{"compound": "scandium antimonide", "space_group": "P63/mmc, #194", "method": "ML-r2SCAN+rVV10", "rigidity modulus [GPa]": 40.9}